{"compound": "a-SiO2/a-HfO2 interface with P–Sc oxide interlayer (cation ratio 75:25)", "method": "ML-r2SCAN meta-GGA", "remark": "a learned potential made the glass; this method failed a lab check; the HfO2 is largely crystalline", "threshold voltage shift ΔV_th [V]": -0.395}
{"compound": "a-SiO2/a-HfO2 interface with Y–Rb oxide interlayer (cation ratio 75:25)", "method": "ML-r2SCAN meta-GGA", "remark": "a learned potential made the glass; this method failed a lab check; the HfO2 is largely crystalline", "threshold voltage shift ΔV_th [V]": -0.868}
{"compound": "a-SiO2/a-HfO2 interface with Nb–In oxide interlayer (cation ratio 50:50)", "method": "ML-r2SCAN meta-GGA", "remark": "a learned potential made the glass; this method failed a lab check; the HfO2 is largely crystalline", "threshold voltage shift ΔV_th [V]": -0.137}
{"compound": "amorphous SiO2/HfO2 with an oxide layer of 75% La and 25% Th", "method": "ML-r2SCAN meta-GGA", "remark": "a learned potential made the glass; this method failed a lab check; the HfO2 is largely crystalline", "threshold voltage shift ΔV_th [V]": -0.577}
{"compound": "amorphous SiO2–HfO2 dielectric stack whose Nb–Tm–O interlayer contains 10.9×10¹⁴ cations per square centimetre (50% Nb and 50% Tm)", "method": "ML-r2SCAN meta-GGA", "remark": "a learned potential made the glass; this method failed a lab check; the HfO2 is largely crystalline", "threshold voltage shift ΔV_th [V]": -0.078}
{"compound": "a-SiO2/a-HfO2 interface with Po–Th oxide interlayer (cation ratio 50:50)", "method": "ML-r2SCAN meta-GGA", "remark": "a learned potential made the glass; this method failed a lab check; the HfO2 is largely crystalline", "threshold voltage shift ΔV_th [V]": -0.785}
{"compound": "amorphous SiO2/HfO2 with an oxide layer of 75% C and 25% Ba", "method": "ML-r2SCAN meta-GGA", "remark": "a learned potential made the glass; this method failed a lab check; the HfO2 is largely crystalline", "threshold voltage shift ΔV_th [V]": -0.971}
{"compound": "a-SiO2/a-HfO2 interface with Al–Sc oxide interlayer (cation ratio 50:50)", "method": "ML-r2SCAN meta-GGA", "remark": "a learned potential made the glass; this method failed a lab check; the HfO2 is largely crystalline", "threshold voltage shift ΔV_th [V]": -0.018}
{"compound": "a-SiO2/a-HfO2 interface with Eu–Ge oxide interlayer (cation ratio 50:50)", "method": "ML-r2SCAN meta-GGA", "remark": "a learned potential made the glass; this method failed a lab check; the HfO2 is largely crystalline", "threshold voltage shift ΔV_th [V]": -0.279}
{"compound": "a-SiO2/a-HfO2 interface with V–Ga oxide interlayer (cation ratio 75:25)", "method": "ML-r2SCAN meta-GGA", "remark": "a learned potential made the glass; this method failed a lab check; the HfO2 is largely crystalline", "threshold voltage shift ΔV_th [V]": -0.105}
{"compound": "a-SiO2/a-HfO2 interface with Lu–Bi oxide interlayer (cation ratio 50:50)", "method": "ML-r2SCAN meta-GGA", "remark": "a learned potential made the glass; this method failed a lab check; the HfO2 is largely crystalline", "threshold voltage shift ΔV_th [V]": -0.509}
{"compound": "a-SiO2/a-HfO2 interface with Y–Al oxide interlayer (cation ratio 75:25)", "method": "ML-r2SCAN meta-GGA", "remark": "a learned potential made the glass; this method failed a lab check; the HfO2 is largely crystalline", "threshold voltage shift ΔV_th [V]": -0.288}
{"compound": "a-SiO2/a-HfO2 interface with Li–Cs oxide interlayer (cation ratio 75:25)", "method": "ML-r2SCAN meta-GGA", "remark": "a learned potential made the glass; this method failed a lab check; the HfO2 is largely crystalline", "threshold voltage shift ΔV_th [V]": -1.398}
{"compound": "amorphous SiO2/HfO2 with an oxide layer of 50% Eu and 50% Mo", "method": "ML-r2SCAN meta-GGA", "remark": "a learned potential made the glass; this method failed a lab check; the HfO2 is largely crystalline", "threshold voltage shift ΔV_th [V]": -0.309}
{"compound": "a-SiO2/a-HfO2 interface with In–Sn oxide interlayer (cation ratio 50:50)", "method": "ML-r2SCAN meta-GGA", "remark": "a learned potential made the glass; this method failed a lab check; the HfO2 is largely crystalline", "threshold voltage shift ΔV_th [V]": -0.083}
{"compound": "amorphous SiO2–HfO2 dielectric stack whose B–Lu–O interlayer contains 10.9×10¹⁴ cations per square centimetre (50% B and 50% Lu)", "method": "ML-r2SCAN meta-GGA", "remark": "a learned potential made the glass; this method failed a lab check; the HfO2 is largely crystalline", "threshold voltage shift ΔV_th [V]": -0.186}
{"compound": "a-SiO2/a-HfO2 interface with Pr–Nb oxide interlayer (cation ratio 75:25)", "method": "ML-r2SCAN meta-GGA", "remark": "a learned potential made the glass; this method failed a lab check; the HfO2 is largely crystalline", "threshold voltage shift ΔV_th [V]": -0.463}
{"compound": "amorphous SiO2–HfO2 dielectric stack incorporating an interlayer of thallium oxide", "method": "ML-r2SCAN meta-GGA", "remark": "a learned potential made the glass; this method failed a lab check; the HfO2 is largely crystalline", "threshold voltage shift ΔV_th [V]": -1.157}
{"compound": "amorphous SiO2/HfO2 with an oxide layer of 50% Rb and 50% Tb", "method": "ML-r2SCAN meta-GGA", "remark": "a learned potential made the glass; this method failed a lab check; the HfO2 is largely crystalline", "threshold voltage shift ΔV_th [V]": -1.210}
{"compound": "a-SiO2/a-HfO2 interface with Sr–Yb oxide interlayer (cation ratio 50:50)", "method": "ML-r2SCAN meta-GGA", "remark": "a learned potential made the glass; this method failed a lab check; the HfO2 is largely crystalline", "threshold voltage shift ΔV_th [V]": -0.763}
{"compound": "amorphous SiO2/HfO2 with an oxide layer of 50% V and 50% Lu", "method": "ML-r2SCAN meta-GGA", "remark": "a learned potential made the glass; this method failed a lab check; the HfO2 is largely crystalline", "threshold voltage shift ΔV_th [V]": -0.120}
{"compound": "a-SiO2/a-HfO2 interface with Sm–La oxide interlayer (cation ratio 75:25)", "method": "ML-r2SCAN meta-GGA", "remark": "a learned potential made the glass; this method failed a lab check; the HfO2 is largely crystalline", "threshold voltage shift ΔV_th [V]": -0.537}
{"compound": "a-SiO2/a-HfO2 interface with Ac–Pm oxide interlayer (cation ratio 50:50)", "method": "ML-r2SCAN meta-GGA", "remark": "a learned potential made the glass; this method failed a lab check; the HfO2 is largely crystalline", "threshold voltage shift ΔV_th [V]": -0.585}
{"compound": "a-SiO2/a-HfO2 interface with Nd–La oxide interlayer (cation ratio 75:25)", "method": "ML-r2SCAN meta-GGA", "remark": "a learned potential made the glass; this method failed a lab check; the HfO2 is largely crystalline", "threshold voltage shift ΔV_th [V]": -0.597}
{"compound": "a-SiO2/a-HfO2 interface with Ta–La oxide interlayer (cation ratio 75:25)", "method": "ML-r2SCAN meta-GGA", "remark": "a learned potential made the glass; this method failed a lab check; the HfO2 is largely crystalline", "threshold voltage shift ΔV_th [V]": -0.264}
{"compound": "amorphous SiO2/HfO2 with an oxide layer of 75% Pm and 25% Dy", "method": "ML-r2SCAN meta-GGA", "remark": "a learned potential made the glass; this method failed a lab check; the HfO2 is largely crystalline", "threshold voltage shift ΔV_th [V]": -0.515}
{"compound": "amorphous SiO2/HfO2 with an oxide layer of 50% V and 50% Yb", "method": "ML-r2SCAN meta-GGA", "remark": "a learned potential made the glass; this method failed a lab check; the HfO2 is largely crystalline", "threshold voltage shift ΔV_th [V]": -0.117}
{"compound": "a-SiO2/a-HfO2 interface with Ti–In oxide interlayer (cation ratio 75:25)", "method": "ML-r2SCAN meta-GGA", "remark": "a learned potential made the glass; this method failed a lab check; the HfO2 is largely crystalline", "threshold voltage shift ΔV_th [V]": -0.088}
{"compound": "amorphous SiO2–HfO2 dielectric stack whose La–Gd–O interlayer contains 10.9×10¹⁴ cations per square centimetre (50% La and 50% Gd)", "method": "ML-r2SCAN meta-GGA", "remark": "a learned potential made the glass; this method failed a lab check; the HfO2 is largely crystalline", "threshold voltage shift ΔV_th [V]": -0.564}
{"compound": "a-SiO2/a-HfO2 interface with Ge–Tc oxide interlayer (cation ratio 75:25)", "method": "ML-r2SCAN meta-GGA", "remark": "a learned potential made the glass; this method failed a lab check; the HfO2 is largely crystalline", "threshold voltage shift ΔV_th [V]": -0.177}
{"compound": "amorphous SiO2/HfO2 with an oxide layer of 75% Tm and 25% Ca", "method": "ML-r2SCAN meta-GGA", "remark": "a learned potential made the glass; this method failed a lab check; the HfO2 is largely crystalline", "threshold voltage shift ΔV_th [V]": -0.433}
{"compound": "amorphous SiO2/HfO2 with an oxide layer of 75% Dy and 25% Pr", "method": "ML-r2SCAN meta-GGA", "remark": "a learned potential made the glass; this method failed a lab check; the HfO2 is largely crystalline", "threshold voltage shift ΔV_th [V]": -0.449}